Values estimated by a neural network for known or invented materials.

According to ML-r2SCAN with HSE06 band edges, TiRe on diamond(001) (remark: this method failed a lab check) has an electron injection barrier of 4.09 eV.

At the ML-r2SCAN with HSE06 band edges level, VPd2 on CdS(0001) (remark: this method failed a lab check) shows an electron injection barrier of 0.03 eV.

At the ML-r2SCAN with HSE06 band edges level, CrP₂ on AlN(0001̄) (remark: this method failed a lab check) shows an electron injection barrier of 2.45 eV.

According to ML-r2SCAN with HSE06 band edges, La on GaN(0001) (remark: this method failed a lab check) has an electron injection barrier of 0.54 eV.

At the ML-r2SCAN with HSE06 band edges level, Nb₃Sn on diamond(111) (remark: this method failed a lab check) shows an electron injection barrier of 4.01 eV.

At the ML-r2SCAN with HSE06 band edges level, CrSi on Si(001) (remark: this method failed a lab check) shows an electron injection barrier of 0.59 eV.

At the ML-r2SCAN with HSE06 band edges level, V₃Ir on O-terminated diamond(110) (remark: this method failed a lab check) shows an electron injection barrier of 3.08 eV.

According to ML-r2SCAN with HSE06 band edges, LaGa₂ on GaN(0001̄) (remark: this method failed a lab check) has an electron injection barrier of 1.02 eV.

According to ML-r2SCAN with HSE06 band edges, ZrGa on β-Ga2O3(100) (remark: this method failed a lab check) has an electron injection barrier of 0.11 eV.

According to ML-r2SCAN with HSE06 band edges, HfSi on AlGaN₂(0001) (remark: this method failed a lab check) has an electron injection barrier of 1.37 eV.

According to ML-r2SCAN with HSE06 band edges, RhTe₂ on diamond(111) (remark: this method failed a lab check) has an electron injection barrier of 4.02 eV.

According to ML-r2SCAN with HSE06 band edges, Zr on 3C-SiC(110) (remark: this method failed a lab check) has an electron injection barrier of 0.48 eV.

At the ML-r2SCAN with HSE06 band edges level, ScGa on 4H-SiC(0001) (remark: this method failed a lab check) shows an electron injection barrier of 1.16 eV.

At the ML-r2SCAN with HSE06 band edges level, V3Pt on Si(110), with segregated Ga (remark: this method failed a lab check) shows an electron injection barrier of 0.55 eV.

According to ML-r2SCAN with HSE06 band edges, HfB2 on diamond(111) (remark: this method failed a lab check) has an electron injection barrier of 4.35 eV.

According to ML-r2SCAN with HSE06 band edges, Zn on In₂AsP(001) (remark: this method failed a lab check) has an electron injection barrier of 0.01 eV.

At the ML-r2SCAN with HSE06 band edges level, SrVO₃ on GaSb(001) (remark: this method failed a lab check) shows an electron injection barrier of 0.48 eV.

At the ML-r2SCAN with HSE06 band edges level, La₃Se₄ on GaN(101̄0) (remark: this method failed a lab check) shows an electron injection barrier of 0.64 eV.

At the ML-r2SCAN with HSE06 band edges level, V₂AlC on Ge(110) (remark: this method failed a lab check) shows an electron injection barrier of 0.44 eV.

According to ML-r2SCAN with HSE06 band edges, Nb on β-Ga₂O₃(001) (remark: this method failed a lab check) has an electron injection barrier of 0.04 eV.

According to ML-r2SCAN with HSE06 band edges, BaSi₆ on AlN(0001) (remark: this method failed a lab check) has an electron injection barrier of 1.74 eV.

At the ML-r2SCAN with HSE06 band edges level, Co on Si(110) (remark: this method failed a lab check) shows an electron injection barrier of 0.58 eV.

According to ML-r2SCAN with HSE06 band edges, Ti₂Ga on BeTe(001) (remark: this method failed a lab check) has an electron injection barrier of 1.82 eV.

According to ML-r2SCAN with HSE06 band edges, V3Si on F-terminated diamond(111) (remark: this method failed a lab check) has an electron injection barrier of 0.63 eV.

At the ML-r2SCAN with HSE06 band edges level, Mo₈P₅ on diamond(001) (remark: this method failed a lab check) shows an electron injection barrier of 4.30 eV.

According to ML-r2SCAN with HSE06 band edges, ZrNi₂Si₂ on GaAs(110) (remark: this method failed a lab check) has an electron injection barrier of 0.59 eV.

According to ML-r2SCAN with HSE06 band edges, Ti₃Pt₅ on Si(111) (remark: this method failed a lab check) has an electron injection barrier of 0.61 eV.

At the ML-r2SCAN with HSE06 band edges level, CoSn₂ on InAlAs₂(001) (remark: this method failed a lab check) shows an electron injection barrier of 0.60 eV.

According to ML-r2SCAN with HSE06 band edges, ScH₂ on Si(001), with Zn segregation (remark: this method failed a lab check) has an electron injection barrier of 0.21 eV.

At the ML-r2SCAN with HSE06 band edges level, ZrPd₃ on 6H-SiC(0001̄) (remark: this method failed a lab check) shows an electron injection barrier of 1.02 eV.

According to ML-r2SCAN with HSE06 band edges, WIr on GaN(000-1) (remark: this method failed a lab check) has an electron injection barrier of 1.29 eV.

According to ML-r2SCAN with HSE06 band edges, Ni₃Sn₄ on 4H-SiC(0001̄) (remark: this method failed a lab check) has an electron injection barrier of 1.61 eV.